Surrogate-model predictions

Q: What does estimated HSE06 hybrid DFT give for Se migration by the vacancy mechanism in GaN (P63mc) (wurtzite, on N's site, paired with a vacancy of N, charge +2)?
A: The migration barrier is 4.37 eV.

Q: What does estimated r2SCAN meta-GGA give for I migration by the interstitial mechanism in C (Fd-3m) (diamond-cubic, charge 0)?
A: The migration barrier is 5.42 eV.

Task: estimate the ML-HSE06 hybrid DFT result for interstitial tungsten diffusion in tetragonal zirconium dioxide (+4 charge state).
Answer: migration barrier 2.26 eV

Task: estimate the surrogate r2SCAN meta-GGA result for Cu migration by the interstitial mechanism in Y2O3 (Ia-3) (bixbyite, charge +2).
Answer: migration barrier 0.88 eV

Q: What does surrogate HSE06 hybrid DFT give for interstitial niobium diffusion in bixbyite indium(III) oxide (+2 charge state)?
A: The migration barrier is 1.82 eV.